The (130) surface of LaSr2GeN (Cmcm) was studied in ML-r2SCAN meta-GGA, where its surface energy γ equals 0.66 J m⁻².
Within ML-r2SCAN meta-GGA, rhombohedral Sc₂N (0001) (R3̄m) is found to have a surface energy γ of 1.42 J m⁻².
Within ML-r2SCAN meta-GGA, the (01-15) surface of La2Si4Ni2PdPt (R32) is found to have a surface energy γ of 1.32 J m⁻².
The (0001) surface of CeMoF6 (P312) was studied in ML-r2SCAN+U+rVV10, where its surface energy γ equals 0.66 J m⁻².
tetragonal RhAg (101) (P4/mmm) was studied in ML-r2SCAN meta-GGA, where its surface energy γ equals 1.39 J m⁻².
The (111) surface of Fe2CoPt2 (C2/m) was studied in ML-r2SCAN meta-GGA, where its surface energy γ equals 2.08 J m⁻².
Within ML-r2SCAN+U+rVV10, triclinic FeO(OH)·H₂O (011̄) (P1) is found to have a surface energy γ of 0.65 J m⁻².
Within ML-r2SCAN meta-GGA, orthorhombic Hf₄NiPt₃ (100) (Pmm2) is found to have a surface energy γ of 1.95 J m⁻².